ML estimates for known or invented materials (not calculations).

compound  space group  system  theory  isotopically pure lattice thermal conductivity [W/(m K)]
NiFe<sub>2</sub>(SO<sub>4</sub>)<sub>2</sub>F<sub>2</sub>  No. 2  at 300 K  ML-r2SCAN+U  2.83